At the ML-DFT-r2SCAN level, La5In2GaNi3Sn4 in Pm shows a Poisson ratio of 0.283.